Calculated results with some random noise added

approximate HSE06 gives Si on the N sublattice directly beside a single C atom replacing N in β-Si3N4 [P63/m] a pair binding energy at total charge -2 of -0.38 eV.
approximate HSE06 gives N on B's site next to N on B's site in h-BN a thermodynamic charge transition level (+1/0) from the valence band of 1.98 eV.
approximate HSE06 predicts that a Sc_Hf substitution beside substitutional F on the O sublattice in monoclinic HfO2 [P21/c] has a E(+1/0) − E_VBM of 0.71 eV.
approximate HSE06 gives Zr occupying one Al site next to a single N vacancy in wurtzite AlN a binding energy (positive if they attract) (Zr_Al(+1) + v_N(0) → Zr_Al–v_N(+1)) of 1.63 eV.
approximate HSE06 gives diffusing P interstitials with charge +5 in TiO2 [I41/amd] (anatase) a migration enthalpy (in all three dimensions) of 2.25 eV.
approximate HSE06 predicts that the first-neighbour pair formed by a vacancy on the Te sublattice and As at a site normally held by Te in zinc-blende CdTe (remark: the host may rearrange around As_Te–v_Te(-1)) has a binding energy (positive if they attract) (As_Te(-1) + v_Te(0) → As_Te–v_Te(-1)) of 0.34 eV.
approximate HSE06 gives a nearest-neighbor pair of a Mg atom occupying a Si site and C in place of one Si atom in 4H-SiC a stabilization energy of the pair in C_Si(0) + Mg_Si(0) → C_Si–Mg_Si(0) of 0.19 eV.
approximate HSE06 predicts that the Hf_Si-V_O pair in alpha-quartz SiO2 has a Fermi-level-dependent binding energy at the conduction band's bottom of 0.84 eV.
approximate r2SCAN predicts that S on O moving with a neighbouring V_O, q = 0 in Y2O3 [Ia-3] (bixbyite) (remark: At the highest saddle the closed shell isn't the lowest electronic state) has a migration barrier (in all three dimensions) of 2.09 eV.
approximate HSE06 predicts that a V_Al vacancy beside Ga at an Al site in theta-Al2O3 [C2/m] (remark: Ga_Al–v_Al(-3) may not be converged) has a transition level above valence band (-2/-3) of 2.35 eV.
approximate HSE06 predicts that B on Ga's site next to F on N's site in wurtzite GaN [P63mc] has a binding energy (positive if they attract) (Fermi level at the conduction band's bottom) of 1.3 eV.
approximate HSE06 predicts that the N_O-H_i complex in bixbyite In2O3 [Ia-3] (remark: N_O–H_i(+4) may not be converged) has a binding energy (positive if they attract) (N_O(+3) + H_i(+1) → N_O–H_i(+4)) of -0.73 eV.
approximate HSE06 gives Fe on Ga's site in β-Ga2O3 a E_C − ε(+1/0) of 3.29 eV.
approximate HSE06 gives C on the O site paired with Sc in place of one Zr atom in monoclinic ZrO2 [P21/c] (remark: C_O–Sc_Zr(+3) has rearranged away from the named sites) a binding energy (positive if they attract) (Fermi level at mid-gap) of 1.54 eV.
approximate HSE06 predicts that Zn on the Sn site next to Zn in place of one Sn atom in rutile SnO2 [P42/mnm] (remark: the host may rearrange around Zn_Sn–Zn_Sn(0); the host may rearrange around Zn_Sn–Zn_Sn(-1)) has a E(0/-1) − E_VBM of 1.41 eV.
approximate r2SCAN gives Mn_Ti–V_Ti pair in TiSi2 [Fddd] (C54) a kinetic barrier to long-range diffusion (along [0 1 1]) of 4.09 eV.
approximate HSE06 predicts that F occupying one O site and a single F atom replacing O on neighbouring sites in orthorhombic Si2N2O has a position of the 0/-2 level above the VBM of 4.3 eV.
approximate r2SCAN predicts that Ag_Ni bound to a nearest-neighbour Ni vacancy in fcc Ni has an activation energy for migration (in all three dimensions) of 1.27 eV.
approximate HSE06 gives the Mg_Hf-Y_Zr complex in Hf0.5Zr0.5O2 in hafnia's polar orthorhombic form, with Hf and Zr in alternate (001) planes a Fermi-level-dependent binding energy at the conduction band's bottom of 0.04 eV.
approximate HSE06 gives the Ga vacancy beside Hf substituting for In in InGaZnO4 [P2/m] (an ordered alloy) (remark: the host may rearrange around Hf_In–v_Ga(+1); Hf_In–v_Ga can rearrange into a lower defect) a transition level above valence band (+1/-1) of 1.01 eV.
approximate HSE06 gives Mo on W's site next to a vacancy of S in 2H-WS2 [P63/mmc] a stabilization energy of the pair in Mo_W(0) + v_S(0) → Mo_W–v_S(0) of 0.02 eV.
approximate HSE06 predicts that N on the O sublattice with a vacancy left by a missing O atom as its nearest neighbour in alpha-quartz GeO2 [P3121] (remark: N_O–v_O(0) has rearranged away from the named sites; N_O–v_O(-1) has rearranged away from the named sites) has a ε(0/-1) referenced to the valence band edge of 4.66 eV.
approximate r2SCAN gives B_C bound to a nearest-neighbour C vacancy in rock-salt TiC a kinetic barrier to long-range diffusion (in all three dimensions) of 2.4 eV.
approximate HSE06 predicts that a C_i interstitial beside Ge at a C site in diamond (remark: Ge_C–C_i(-2) may not be converged) has a binding energy (attraction positive) for Ge_C(0) + C_i(-2) → Ge_C–C_i(-2) of 2.59 eV.
approximate HSE06 predicts that Ge in place of one Si atom next to substitutional N on the Si sublattice in diamond cubic Si [Fd-3m] has an energy released by the reaction Ge_Si(0) + N_Si(0) → Ge_Si–N_Si(0) of 0.12 eV.
approximate r2SCAN gives interstitial F atoms [-1] in BeO (wurtzite) a long-range migration barrier (within the (0 0 1) plane) of 0.74 eV.
approximate HSE06 predicts that the C_As substitutional defect immediately neighbouring N occupying one As site in ZB GaAs has a binding energy with the Fermi level at mid-gap of -0.09 eV.
approximate r2SCAN predicts that the +3 state of mobile interstitial Co in Sc2O3 [Ia-3] (bixbyite) (remark: r2SCAN's barrier changed by -0.30 eV from the smaller supercell to the larger, so it may not be converged in the cell's size; At the highest saddle the closed shell isn't the lowest electronic state; If the spin changes on the way, to 2 unpaired electrons, the barrier in r2SCAN in the smaller cell could be as low as 2.16 eV; If the spin changes on the way, to 4 unpaired electrons, the barrier in r2SCAN could be as low as 2.07 eV; If the spin changes on the way, to 4 unpaired electrons, the barrier in HSE06 could be as low as 1.94 eV) has a migration barrier (in all three dimensions) of 3.11 eV.
approximate HSE06 predicts that Be on the Ga site paired with the Ga vacancy in In0.5Ga0.5As, with In and Ga in alternate (001) planes (the real alloy is mostly random) (remark: Be_Ga–v_Ga(-1) can rearrange into a lower defect; Be_Ga–v_Ga can rearrange into a lower defect) has a thermodynamic -1/-2 level above the valence band of 0.19 eV.
approximate HSE06 predicts that Si on Zn's site next to Si on Zn's site in wurtzite ZnO [P63mc] (remark: Si_Zn–Si_Zn(+4) may not be converged) has a E_B (neutral) of -2.24 eV.